Estimates, from a fitted model

For each compound: ML-estimated ε_0; ML-estimated bandgap [electronvolts]
ZnAlGeO5H = 7.7 5.31
Ba1.98Ca0.02LaNbO6 = 44.9 3.95
Al0.96In0.04N = 9.4 5.54
Ag2PdCl6 = 8.4 1.46
AgTa0.84Nb0.16O3 = 332 3.01
orthorhombic La0.2Ca0.8MnO3 (Pnma, No. 62) = 31.2 1.47
GdHS2O8 = 7.3 7.02
CdSr2Ge2O7 = 9.6 4.43